Estimates, from a fitted model

# ML-estimated volume per atom [Å^3]; ML-estimated enthalpy of formation from the elements [eV/at.]; ML-estimated incompressibility [gigapascals]
H2SbC3Cl2O4 = 15.5 -0.75 10.4
Er3Ge2As4 = 22 -0.97 85
Ta3Gd7O18 = 13.5 -3.65 143
H2C3IBr = 18.0 0.12 9.9
CeOs2 = 18.6 -0.26 194
Na2TeH6SO10 (space group No. 146) = 10.7 -1.40 31.2
As0.25Sb0.75 = 28 -0.03 42.2
AlCr5H10C2N2O10 = 9.8 -1.39 53
WH5Mo5ClNSe4 = 15.4 -0.41 54
calcium monophosphide = 24 -1.23 58
Al5Br4 (space group No. 60) = 26 -0.77 23.8
Ba6Bi6S17 = 28 -1.20 40.9
Zn6Ni16As7 = 12.8 -0.37 147
Rb2Zr2Ag5SbS9 = 24 -0.91 35.1
RbCu2Se2 = 23 -0.62 36.6
Mn3B3Pb2ClO9 = 13.1 -2.11 77
Yb2Te3O12 = 13.0 -1.97 99
SrH12WO10 (space group C2/c) = 9.7 -1.41 27.1
NaV2Sc2HO8 (space group No. 2) = 11.7 -2.84 96
KMnC4O4 (space group No. 15) = 14.4 -1.10 40.0
DySmSe3 (space group Cmcm) = 25 -2.12 69
Sr9MnIr2Ru6O25 = 12.6 -2.09 153
KBiTe2 = 36 -0.61 28.4
Tb2Hf2Mo2I4O11 = 20 -2.59 45.3
BaAg2InF7 = 15.5 -2.54 55
Nd3AlFeSe7 = 24 -1.64 55
NaVInP2HO9 = 11.2 -2.32 83
Ba2SiSe2S2 = 28 -1.83 34.7
Li2Hf3OF12 (space group No. 166) = 11.5 -3.88 82
Y5Se2B6 = 16.0 -1.06 115
K10SmMo2O17N3 = 17.7 -1.80 29.4
CsTbGe5O12 = 14.8 -2.28 87